Estimated by a model fitted to DFT

Compound & Space group & System & Method & Remark & Result \\
\hline
BN & F-43m & C on B's site next to P on B's site & estimated DFT-HSE06 & shallow levels aren't counted & transition level above valence band (+3/+1) 3.07 eV \\
bixbyite In2O3 & - & Ag–Al defect pair (Ag_In–Al_In) & ML-predicted DFT-HSE06 & - & binding energy (positive if they attract) (Fermi level at the host's own trapped hole's level) 0.08 eV \\
zinc-blende ZnS & F-43m & Sr on Zn's site next to interstitial Cr & ML-predicted DFT-HSE06 & shallow levels aren't counted & transition level below conduction band (0/-1) 0.11 eV \\
m-ZrO2 & - & Si–W defect pair (Si_Zr–W_Zr) & ML-predicted DFT-HSE06 & shallow levels aren't counted & transition level above valence band (-1/-2) 4.81 eV \\
hafnon (HfSiO4) & - & Cl–Ge defect pair (Cl_O–Ge_Si) & surrogate DFT-HSE06 & shallow levels aren't counted & transition level above valence band (+3/+2) 0.08 eV \\
CdTe & F-43m, cubic & interstitial Sn (Sn_i) diffusion, zinc-blende, charge state +4 & ML-DFT-HSE06 & - & migration barrier 1.38 eV \\
4H-SiC & - & Al–Ge defect pair (Al_C–Ge_Si) & surrogate DFT-HSE06 & - & binding energy (positive if they attract) (Al_C(-1) + Ge_Si(0) → Al_C–Ge_Si(-1)) -0.02 eV \\
α-GaN & - & Mg–Cl defect pair (Mg_Ga–Cl_i) & ML-estimated DFT-HSE06 & - & binding energy (positive if they attract) (between neutral defects) 3.4 eV \\
alpha-SnO & P4/nmm, tetragonal & substitutional W on the Sn site next to interstitial vanadium & estimated DFT-HSE06 & - & binding energy (positive if they attract) (W_Sn(0) + vanadium_i(+2) → W_Sn–vanadium_i(+2)) 0.54 eV \\
InGaZnO4 & P2/m, monoclinic & interstitial Co (Co_i) diffusion, ordered crystalline, charge state 0 & ML-estimated DFT-r2SCAN & - & migration barrier 0.42 eV \\
AlN & P63mc, hexagonal & diffusion of the K_Al-V_Al complex, wurtzite, charge state -5 & ML-predicted DFT-HSE06 & - & migration barrier 2.77 eV \\
GaP & F-43m & Br migration by the interstitial mechanism, zinc-blende, charge +1 & ML-predicted DFT-r2SCAN & - & migration barrier 1.2 eV \\
2H-WSe2 & P63/mmc & Ti on W's site next to interstitial H & ML-DFT-HSE06 & shallow levels aren't counted & transition level above valence band (0/-1) 0.25 eV \\
diamond-cubic Ge & Fd-3m, cubic & In–Fe defect pair (In_Ge–Fe_i) & surrogate DFT-HSE06 & - & binding energy (positive if they attract) (In_Ge(-1) + Fe_i(+1) + h⁺ → In_Ge–Fe_i(+1)) 0.47 eV \\
polar orthorhombic HfO2 & Pca21, orthorhombic & Al–Sr defect pair (Al_Hf–Sr_Hf) & surrogate DFT-HSE06 & - & binding energy (positive if they attract) (between neutral defects) 1.45 eV \\
wurtzite ZnO & P63mc & vacancy of O next to interstitial Co & estimated DFT-HSE06 & - & binding energy (positive if they attract) (Fermi level at mid-gap) -0.37 eV \\
zinc-blende ZnSe & F-43m & Li on Zn's site next to P on Se's site & ML-estimated DFT-HSE06 & - & binding energy (positive if they attract) (Li_Zn(-1) + P_Se(+1) → Li_Zn–P_Se(0)) 0.77 eV \\
cubic Sc2O3 & Ia-3 & As on Sc's site next to interstitial Ni & surrogate DFT-HSE06 & shallow levels aren't counted & transition level above valence band (+2/+1) 2.47 eV \\
rutile TiO2 & - & Hf–Ta defect pair (Hf_Ti–Ta_Ti) & surrogate DFT-HSE06 & - & binding energy (positive if they attract) (Fermi level at the host's own trapped hole's level) -0.02 eV \\
Si2N2O & Cmc21, orthorhombic & Re–Cl defect pair (Re_Si–Cl_i) & surrogate DFT-HSE06 & - & binding energy (positive if they attract) (between neutral defects) 2.45 eV \\
monoclinic Ga2O3 & - & Al–K defect pair (Al_Ga–K_i) & ML-DFT-HSE06 & - & binding energy (positive if they attract) (Al_Ga(0) + K_i(+1) → Al_Ga–K_i(+1)) 0.07 eV \\
Y3Al5O12 & Ia-3d, cubic & interstitial Ru (Ru_i) diffusion, garnet, charge state +4 & ML-DFT-HSE06 & - & migration barrier 1.51 eV \\
ZrN & Fm-3m & Re migration by the vacancy mechanism, rock-salt, on N's site, paired with a vacancy of N & ML-estimated DFT-r2SCAN & - & migration barrier 3.77 eV \\
ordered Hf0.5Zr0.5O2 & Pc, monoclinic & Ca–N defect pair (Ca_Zr–N_O), ordered alloy phase & ML-predicted DFT-HSE06 & shallow levels aren't counted & transition level above valence band (-1/-3) 2.49 eV \\